1. NbN(100)/single-layer SnS junction: ML-r2SCAN+rVV10 energy per unit area to separate the interface into unrelaxed slabs 1.6 J m⁻²
2. Ni2CoSe4 [P-31m], Co and Ni on each other's sites, charge: 0: ML-r²SCAN swap energy ΔE_swap for two nearby atoms 0.2 eV
3. 2L-AlSe: ML-r2SCAN+rVV10 (remark: this method failed a lab check) interlayer separation energy 0.22 J m⁻²
4. hexagonal Ge3N5Sc [P6_3/mmc, #194], (10-10) slab: ML-r2SCAN+rVV10 surface energy σ 1.6 J m⁻²